# Predictions of a model fitted to DFT for real and hypothetical materials (not calculations)

[ML-r2SCAN] SiO₂/HfO₂ (amorphous, oxide dipole layer with Sm/Tm = 50/50, Sm + Tm dose: 10.9×10¹⁴ atoms/cm²) (remark: a learned potential made the glass; this method failed a lab check; the HfO2 is largely crystalline): shift in threshold voltage = -0.375 V
[ML-r2SCAN] Br₆LaSnTl (P3̄1c, no. 163), (101̄2) face: VBM depth below vacuum = 6.38 eV
[ML-r2SCAN] Ba₂HMoO₆ (P1, no. 1): CBM effective mass = 5.8 m₀
[ML-r2SCAN] Ba₇MgNi₈Sc₈ (Pma2, no. 28): shear elastic modulus = 10.6 GPa